Neural-network predictions for materials that may not exist (not simulated directly).

Nb2Pt3Fe (C2) | ML-r²SCAN | bulk modulus B_0: 236 GPa